rhombohedral Ca2YGa6Au6 (R-3m) by ML-DFT-r2SCAN (remark: without LO-TO splitting) → highest-frequency Γ mode without LO–TO splitting 213 cm⁻¹
monoclinic Y2ZrAl2Se4O16 (P21) by ML-DFT-r2SCAN (remark: without LO-TO splitting) → highest-frequency Γ mode without LO–TO splitting 909 cm⁻¹
CaHfV2O8 (I-4m2) by ML-DFT-r2SCAN (remark: without LO-TO splitting) → highest-frequency Γ mode without LO–TO splitting 946 cm⁻¹
trigonal Ni4Nb2O9 (P-3c1) by ML-r²SCAN+U (remark: without LO-TO splitting) → highest-frequency Γ mode without LO–TO splitting 774 cm⁻¹
Fe15Ni (Pm-3m) by ML-DFT-r2SCAN (remark: without LO-TO splitting) → highest-frequency Γ mode without LO–TO splitting 308 cm⁻¹
Cs6K2TeS3 (Pm) by ML-r²SCAN+rVV10 (remark: without LO-TO splitting) → highest-frequency Γ mode without LO–TO splitting 191 cm⁻¹
triclinic Sr3Y7Nb6O24 (P-1) by ML-r²SCANh (remark: without LO-TO splitting) → highest-frequency Γ mode without LO–TO splitting 745 cm⁻¹
Zr3TcBr16 (P63/mmc) by ML-r²SCAN+rVV10 (remark: without LO-TO splitting) → highest-frequency Γ mode without LO–TO splitting 285 cm⁻¹
Hf(PO4)F (C2/m) by ML-DFT-r2SCAN (remark: without LO-TO splitting) → highest-frequency Γ mode without LO–TO splitting 1158 cm⁻¹
Na3Fe2S4 (Pnma) by ML-r²SCAN+rVV10 (remark: without LO-TO splitting) → highest-frequency Γ mode without LO–TO splitting 378 cm⁻¹
MgGa2SiO6 (P-1) by ML-DFT-r2SCAN (remark: without LO-TO splitting) → highest-frequency Γ mode without LO–TO splitting 975 cm⁻¹
cubic NdPt3S4 (Pm-3n) by ML-DFT-r2SCAN (remark: without LO-TO splitting) → highest-frequency Γ mode without LO–TO splitting 383 cm⁻¹
LiSrAs (P63/mmc) by ML-DFT-r2SCAN (remark: without LO-TO splitting) → highest-frequency Γ mode without LO–TO splitting 402 cm⁻¹
orthorhombic Bi3NbO7 (Pnma) by ML-DFT-r2SCAN (remark: without LO-TO splitting) → highest-frequency Γ mode without LO–TO splitting 815 cm⁻¹
monoclinic ordered CoAs0.5P1.5 (P21) by ML-DFT-r2SCAN (remark: without LO-TO splitting) → highest-frequency Γ mode without LO–TO splitting 455 cm⁻¹
monoclinic Am6Ta2NbAsO19 (P21) by ML-r²SCANh (remark: without LO-TO splitting) → highest-frequency Γ mode without LO–TO splitting 838 cm⁻¹
orthorhombic Sc2AlCu4Si2Pd (Immm) by ML-DFT-r2SCAN (remark: without LO-TO splitting) → highest-frequency Γ mode without LO–TO splitting 412 cm⁻¹
orthorhombic AgHF2 (Cccm) by ML-DFT-r2SCAN (remark: without LO-TO splitting) → highest-frequency Γ mode without LO–TO splitting 2260 cm⁻¹
trigonal AgInP2Se6 (P-31c) by ML-r²SCAN+rVV10 (remark: without LO-TO splitting) → highest-frequency Γ mode without LO–TO splitting 459 cm⁻¹
Gd3HfSc3Ti7O25 (P3m1) by ML-r²SCAN+rVV10 (remark: without LO-TO splitting) → highest-frequency Γ mode without LO–TO splitting 827 cm⁻¹
tetragonal Pr2Zr3ScTa4 (I4/mmm) by ML-DFT-r2SCAN (remark: without LO-TO splitting) → highest-frequency Γ mode without LO–TO splitting 205 cm⁻¹
monoclinic Lu2HfTi2ZnSe10 (C2/m) by ML-r²SCAN+rVV10 (remark: without LO-TO splitting) → highest-frequency Γ mode without LO–TO splitting 274 cm⁻¹
tetragonal LuSnHO3 (P-42c) by ML-DFT-r2SCAN (remark: without LO-TO splitting) → highest-frequency Γ mode without LO–TO splitting 2496 cm⁻¹
tetragonal LaZrSc2B5C (I4/mmm) by ML-DFT-r2SCAN (remark: without LO-TO splitting) → highest-frequency Γ mode without LO–TO splitting 997 cm⁻¹